InAl₂BO₆ (Pnma, #62) was studied in ML-DD-r2SCANH, where its predicted band-gap energy equals 6.89 eV.
Mg₂ScPN₄ (Pmn2₁, #31) was studied in ML-GW (G₀W₀@r2SCAN), where its predicted band-gap energy equals 4.80 eV.
Nd₂Ge₂O₇ (Fd3̄m, #227) was studied in ML-DD-r2SCANH with spin-orbit coupling (remark: 4f levels left out), where its predicted band-gap energy equals 5.48 eV.
Within ML-HSE06, Pb₂HgO₂IBr (Cm, #8) is found to have a predicted band-gap energy of 2.77 eV.
K₃Gd₂Sc₉O₁₈ (R3̄m, #166) was studied in ML-G0W0 with spin-orbit coupling, where its predicted band-gap energy equals 5.86 eV.
Al₄Zn₅In₆Sn₅N₂₀ (P4₁, #76) was studied in ML-HSE06, where its predicted band-gap energy equals 1.63 eV.
Within ML-HSE06, RuAu₆In (I4₁/acd, #142) is found to have a predicted band-gap energy of 0.00 eV.
Within ML-HSE06, SNiRhSbP (P4/nmm, #129) is found to have a predicted band-gap energy of 0.00 eV.
Ra4SrF10 (I4/m) was studied in ML-HSE06, where its predicted band-gap energy equals 8.12 eV.
Within ML-HSE06, ScTiGa₄Co₃Rh₃ (P312, #149) is found to have a predicted band-gap energy of 0.00 eV.
Within ML-HSE06, Tl₂Ca(CN₂)₂ (P3̄m1, #164) is found to have a predicted band-gap energy of 2.96 eV.
Within ML-HSE06, Tl₂CeI₄Br₂ (Pm, #6) is found to have a predicted band-gap energy of 1.48 eV.
Fr₂YbAgF₆ (Fm3̄m, #225) was studied in ML-HSE06, where its predicted band-gap energy equals 4.45 eV.
Pr7YTa8O32 (C2) was studied in ML-HSE06 (remark: 4f levels left out), where its predicted band-gap energy equals 5.77 eV.
Ba3BeAl2Ge2As6 (I41/amd) was studied in ML-DD-r2SCANH with spin-orbit coupling, where its predicted band-gap energy equals 1.01 eV.
LiMn(SCN)₃·3H₂O (P3̄, #147) was studied in ML-HSE06, where its predicted band-gap energy equals 4.41 eV.
RbRhS₂ (P6₃/mmc, #194) was studied in ML-HSE06, where its predicted band-gap energy equals 2.12 eV.
TlAg₂InSe₄ (I4̄, #82) was studied in ML-HSE06+D3, where its predicted band-gap energy equals 0.48 eV.
Sn₂Sb₂Te₄S (P3̄m1, #164) was studied in ML-HSE06+D3, where its predicted band-gap energy equals 0.28 eV.
Within ML-HSE06, LiBrCl4 (C2/c) is found to have a predicted band-gap energy of 3.31 eV.
MgV2Ge21Se48 (C2) was studied in ML-HSE06, where its predicted band-gap energy equals 1.44 eV.
SbBr₂F₆ (P1̄, #2) was studied in ML-HSE06, where its predicted band-gap energy equals 1.62 eV.
Sb₂O₃(OH)₄·5H₂O (C2, #5) was studied in ML-HSE06, where its predicted band-gap energy equals 5.32 eV.
C10H9F2Cl3O (P-1) was studied in ML-HSE06, where its predicted band-gap energy equals 4.89 eV.
Within ML-HSE06, CaAgF₄ (C2/m, #12) is found to have a predicted band-gap energy of 2.95 eV.
Within ML-HSE06, C₁₆H₁₉NO₂S (P1̄, #2) is found to have a predicted band-gap energy of 4.24 eV.
CsKPd8Se4Cl8 (P3m1) was studied in ML-HSE06, where its predicted band-gap energy equals 1.91 eV.
Zr₄Si₃Se₇ (P4/mmm, #123) was studied in ML-HSE06+D3, where its predicted band-gap energy equals 0.00 eV.
Within ML-HSE06, La₅FeRh₄O₁₅ (P1, #1) is found to have a predicted band-gap energy of 2.18 eV.
Ba₂BiPRhAu₂ (Cm, #8) was studied in ML-HSE06, where its predicted band-gap energy equals 0.00 eV.
Within ML-HSE06, Hf₃Pt₄Bi₄ (I4̄2m, #121) is found to have a predicted band-gap energy of 0.40 eV.
Ag₃PrF₈ (Pm3̄m, #221) was studied in ML-HSE06 (remark: 4f levels left out), where its predicted band-gap energy equals 0.00 eV.